{"compound": "Tl2PdBr2Cl4", "space_group": "C2/m", "method": "ML-r²SCAN+rVV10", "ΔH_f (incl. SOC) [eV atom⁻¹]": -0.9}